## ZnH8C10O6 (space group P21)
ML-r2SCAN results
remark: without LO-TO splitting
highest Γ-point phonon frequency: 3399 cm-1

## Ca2MgO(O2)2 (space group I4/mmm)
ML-r2SCAN results
remark: without LO-TO splitting
highest Γ-point phonon frequency: 971 cm-1

## SrNbVO6 (space group P-1)
ML-r2SCAN results
remark: without LO-TO splitting
highest Γ-point phonon frequency: 885 cm-1

## La2MgNi4O11 (space group C2/m)
ML-r²SCAN+U results
remark: without LO-TO splitting
highest Γ-point phonon frequency: 678 cm-1